| formula | space group | theory | elastic stiffness constant C13 [GPa] |
|---|---|---|---|
| tetragonal Sr8CuPd4 | I4/m | ML-r2SCAN | 19 |
| LaPrGa3Fe3O12 | P-1 | ML-r2SCAN | 131 |
| monoclinic ScMn2Co2B4 | C2 | ML-r2SCAN | 106 |
| tetragonal Sr2Pt4Si3Sb | P-4m2 | ML-r2SCAN | 102 |